Approximate values from a learned model for materials that may not exist (not first-principles results)

With ML-r²SCAN, we obtain for Hf$_{3}$Mo in contact with amorphous ZrO$_{2}$, interfacial oxygen 4.5 nm⁻² (remark: a learned potential made the glass; this method failed a lab check) a metal gate effective work function of 3.58 eV.

With ML-r²SCAN, we obtain for Pd$_{3}$Al in contact with amorphous SiO$_{2}$ (remark: a learned potential made the glass; this method failed a lab check) a metal gate effective work function of 4.51 eV.

Calculations on Rh$_{3}$Zn in contact with amorphous HfO$_{2}$ with ML-r²SCAN (remark: a learned potential made the glass; this method failed a lab check) yield a metal gate effective work function of 4.48 eV.

With ML-r²SCAN, we obtain for Pd3W on amorphous Al2O3 (remark: a learned potential made the glass; this method failed a lab check) a metal gate effective work function of 4.67 eV.

Calculations on Ta$_{3}$Zr in contact with amorphous HfO$_{2}$, interfacial oxygen 4.5 nm⁻² with ML-r²SCAN (remark: a learned potential made the glass; this method failed a lab check) yield a metal gate effective work function of 3.73 eV.

With ML-r²SCAN, we obtain for largely disordered LaNi in contact with amorphous ZrO$_{2}$ (remark: a learned potential made the glass; this method failed a lab check) a metal gate effective work function of 3.52 eV.

With ML-r²SCAN, we obtain for crystalline PtVN$_{2}$ in contact with amorphous ZrO$_{2}$ (remark: a learned potential made the glass; this method failed a lab check) a metal gate effective work function of 4.19 eV.

With ML-r²SCAN, we obtain for crystalline Pt3Ag on amorphous Al2O3 (remark: a learned potential made the glass; this method failed a lab check) a metal gate effective work function of 5.33 eV.